Machine-learning estimates, not calculations

{"formula": "Dy(10-10)/Hf3Al3C5(0001) junction", "xc": "ML-predicted r2SCAN+rVV10", "work per unit area to separate the interface into two free surfaces [J m⁻²]": 2.86}
{"formula": "Zr2Ni(211)/Nd2O2Se(0001) junction", "xc": "ML-predicted r2SCAN+rVV10", "remark": "this method failed a lab check: work of separation", "work per unit area to separate the interface into two free surfaces [J m⁻²]": 1.96}